These calculated values have been blurred a little, so none is exact

approximate r2SCAN gives C_int [+4] in GeO2 (α-quartz) (remark: r2SCAN's barrier changed by +0.40 eV from the smaller supercell to the larger, so it may not be converged in the cell's size; In r2SCAN a form with the displaced host atom further from the guest, or the host further rearranged, lies up to 0.3 eV below the lowest compact form) a diffusion barrier (in all three dimensions) of 1.62 eV.

approximate HSE06 predicts that a vacant O site immediately neighbouring the O vacancy in cubic Y2O3 (Ia-3) has a binding energy (positive if they attract) (v_O(0) + v_O(0) → v_O–v_O(0)) of -0.16 eV.

approximate HSE06 predicts that a nearest-neighbor pair of interstitial F and a Bi atom occupying a Si site in silicon has a binding energy (Fermi level at the valence band's top) of -0.74 eV.

approximate HSE06 gives a nearest-neighbor pair of a vacant Si site and Al substituting for Si in 4H-SiC (remark: Al_Si–v_Si(-1) can rearrange into a lower defect; Al_Si–v_Si can rearrange into a lower defect; v_Si can rearrange into a lower defect) a binding energy (positive if they attract) (Al_Si(-1) + v_Si(0) → Al_Si–v_Si(-1)) of -0.7 eV.

approximate HSE06 predicts that the S_N-Ti_Al complex in wurtzite AlN (P63mc) has a +2/+1 level, VBM-referenced of 2.17 eV.

approximate HSE06 predicts that Na on Ca's site next to Y on Ca's site in fluorite CaF2 has a Fermi-level-dependent binding energy at mid-gap of 0.45 eV.

approximate HSE06 predicts that C in place of one O atom next to Nb on the Zr site in monoclinic ZrO2 (P21/c) has a stabilization energy of the pair in C_O(-2) + Nb_Zr(+1) → C_O–Nb_Zr(-1) of 1.09 eV.

approximate HSE06 gives Si occupying one Hf site next to F substituting for O in Hf0.5Zr0.5O2 in hafnia's polar orthorhombic form, with Hf and Zr in alternate (001) planes a transition level above valence band (+1/-1) of 4.51 eV.

approximate HSE06 gives a complex of substitutional La on the Hf sublattice and a Sr_Hf substitution in monoclinic HfO2 (remark: the host may rearrange around La_Hf–Sr_Hf(0); the host may rearrange around La_Hf–Sr_Hf(-1)) a ε(0/-1) measured down from the conduction band edge of 4.97 eV.

approximate HSE06 gives N at an O site next to Si on the La site in hexagonal La2O3 a transition level above valence band (+3/+2) of 2.14 eV.

approximate HSE06 gives a vacancy of Zn next to interstitial H in cubic ZnS (remark: the host may rearrange around v_Zn–H_i(+1)) a ε(+1/-1) above the valence band maximum of 0.75 eV.

approximate HSE06 predicts that the nearest-neighbour pair of one Cd atom in place of a host Ga atom and Si substituting for Ga in hexagonal GaN has a transition level above valence band (+1/0) of 0.25 eV.

approximate HSE06 gives La on Sr's site next to La on Sr's site in antiferrodistortive SrTiO3 (remark: sensitive to the host's soft mode; the perfect host can distort, which the reference lacks) a binding energy at E_F = the conduction band's bottom of -0.01 eV.

approximate HSE06 gives the B_C-V_C pair in C (Fd-3m) a binding energy (positive if they attract) (Fermi level at mid-gap) of 1.22 eV.

approximate HSE06 gives substitutional nitrogen on the oxygen sublattice next to a vacancy on the oxygen site in θ-Al2O3 (C2/m) a binding energy associated with N_O(-1) + v_O(+2) → N_O–v_O(+1) of 1.55 eV.

approximate HSE06 predicts that Zr on the Ga site next to the O vacancy in β-Ga2O3 has a binding energy of the neutral pair of -0.25 eV.

approximate HSE06 gives one Si atom in place of a host B atom in the first coordination shell of substitutional C on the N site in bulk hexagonal BN an energy gain upon C_N(-1) + Si_B(+1) → C_N–Si_B(0) of 0.6 eV.

approximate HSE06 predicts that the H_i-H_i complex in zinc-blende ZnSe (F-43m) has a transition level for +2/0 relative to the VBM of 0.1 eV.

approximate r2SCAN gives the Mg interstitial carrying total charge +2 in GaSb (F-43m) (zinc-blende) a migration barrier (in all three dimensions) of 0.89 eV.

approximate r2SCAN gives interstitial Ca carrying total charge +2 in ZnTe (zinc-blende) a migration enthalpy (in all three dimensions) of 1.45 eV.

approximate HSE06 gives As at a Si site next to a missing Ge atom in zinc-blende SiGe (an ordered alloy) (remark: As_Si–v_Ge(-1) can rearrange into a lower defect; As_Si–v_Ge(-2) can rearrange into a lower defect) a thermodynamic -1/-2 level above the valence band of 0.85 eV.

approximate HSE06 predicts that Ga on Ge's site next to P on Ge's site in germanium has a E_B (neutral) of 1.56 eV.

approximate HSE06 predicts that the first-neighbour pair formed by one Li atom in place of a host Zn atom and the Ga_Zn substitutional defect in InGaZnO4 (P2/m) (an ordered alloy) has a binding energy for all-neutral constituents of 3.05 eV.

approximate HSE06 gives P substituting for Si directly beside the P-on-Si substitution in orthorhombic Si2N2O a +2/0 thermodynamic level (from VBM) of 3.41 eV.

approximate HSE06 gives the N_O substitutional defect paired with a single F atom replacing O at nearest-neighbour distance in bixbyite Sc2O3 an energy gain upon F_O(+1) + N_O(+2) → F_O–N_O(+3) of 0.14 eV.

approximate HSE06 predicts that a nearest-neighbor pair of P on the Si site and a P_Si substitution in zircon, ZrSiO4 (remark: some electrons of P_Si–P_Si(-4) may be the host's own; P_Si–P_Si(-4) may not be converged; some electrons of P_Si(-3) may be the host's own) has a binding energy (positive if they attract) (P_Si(-3) + P_Si(-1) → P_Si–P_Si(-4)) of -0.17 eV.

approximate HSE06 gives B on Si's site next to Si on N's site in beta-Si3N4 (remark: B_Si–Si_N can rearrange into a lower defect) a pair binding energy at total charge +2 of 3.7 eV.

approximate r2SCAN gives interstitial N atoms in NiSi2 (fluorite-type) (remark: The final single points moved r2SCAN's barrier by +0.14 eV, so it depends on the k-points, or on which electronic state a run finds) a migration barrier (in all three dimensions) of 0.56 eV.

approximate HSE06 gives Fe(i) with charge 0 in rhombohedral LaAlO3 (remark: At the highest saddle the closed shell isn't the lowest electronic state; If the spin changes on the way, to 2 unpaired electrons, the barrier in r2SCAN could be as low as 1.96 eV; If the spin changes on the way, to 2 unpaired electrons, the barrier in HSE06 could be as low as 1.80 eV) a migration barrier (in all three dimensions) of 2.29 eV.

approximate HSE06 predicts that the In_Ga-Li_i complex in zinc-blende GaAs (F-43m) has a complex binding energy with E_F at the valence band's top of 0.2 eV.

approximate HSE06 predicts that the 1NN complex of the N_P substitutional defect with one N atom in place of a host P atom in zinc-blende GaP (F-43m) has a binding energy of the neutral pair of 0.02 eV.

approximate HSE06 predicts that S on P's site next to a vacancy of P in zinc-blende InP (remark: at or just beyond a band edge in HSE06) has a +4/+2 level relative to the VBM of 0.14 eV.